Machine-learning estimates, not calculations

4H-SiC (P63mc), Bi on Si's site next to interstitial Fe / ML-estimated HSE06 / binding energy (positive if they attract) (between neutral defects) 0.74 eV
wurtzite GaN, Be_i defect next to the Ba_Ga substitutional defect / ML-predicted HSE06 / complex binding energy with E_F at the valence band's top 0.22 eV
Hf0.5Zr0.5O2 in hafnia's polar orthorhombic form, with Hf and Zr in alternate (001) planes, Ta substituting for Zr adjacent to Ga on the Hf sublattice / ML-predicted HSE06 / binding energy for all-neutral constituents 4.2 eV
alpha-quartz SiO2 (P3221), Na at a site normally held by Si directly beside the F interstitial / estimated HSE06 / binding energy associated with Na_Si(-1) + F_i(0) → Na_Si–F_i(-1) 2.1 eV
monoclinic HfO2, F at a site normally held by O with the K_i defect as its nearest neighbour / estimated HSE06 / stabilization energy of the pair in F_O(+1) + K_i(-1) → F_O–K_i(0) 0.75 eV
crystalline InGaZnO4, with Ga and Zn ordered in rows, nearest-neighbor pair of Ta on the Ga site and substitutional La on the Zn sublattice / ML-estimated HSE06 / charge-conserving binding energy for La_Zn(+1) + Ta_Ga(+2) → La_Zn–Ta_Ga(+3) -0.4 eV
theta-Al2O3 (C2/m), substitutional Mn on the Al sublattice next to interstitial C / surrogate HSE06 / pair binding energy (Mn_Al(+1) + C_i(+2) → Mn_Al–C_i(+3)) -0.64 eV
2H-AlN, one Mo atom in place of a host Al atom paired with an extra O atom between lattice sites at nearest-neighbour distance / ML-predicted HSE06 / charge-neutral pair binding energy 2.45 eV